Learned estimates of DFT results for known or invented materials

compound & space group & method & mean interband ε2 from 800 to 2500 nm \\
\hline
tetragonal Ba$_3$Sr$_3$Zn$_3$SbAu$_4$ & I4$_1$md & ML-r²SCAN+rVV10 & 27 \\
tetragonal ZnAl$_8$ & I4/mmm & ML-r2SCAN meta-GGA & 59 \\
tetragonal Ba$_2$Pt$_3$GaAl$_4$ & P-4m2 & ML-r2SCAN meta-GGA & 38 \\
CrRhPd2 & P4/mmm & ML-r2SCAN meta-GGA & 56 \\
rhombohedral Sc$_3$Ni$_8$In & R3m & ML-r2SCAN meta-GGA & 52 \\
tetragonal YMgAlAgSb$_2$ & P-4m2 & ML-r2SCAN meta-GGA & 20 \\
Sc2Pt2Mn15 & R-3m & ML-r2SCAN meta-GGA & 41 \\
tetragonal Mn$_4$GaAl$_4$ & I4/mmm & ML-r2SCAN meta-GGA & 38 \\
cubic Co$_3$Zn$_3$C & Fd-3m & ML-r2SCAN meta-GGA & 39 \\
SrLa3Zn2 & P4/mmm & ML-r2SCAN meta-GGA & 40 \\
tetragonal LaZnIn$_3$ & I4mm & ML-r2SCAN meta-GGA & 46 \\
ScHfCoCu & F-43m & ML-r2SCAN meta-GGA & 28 \\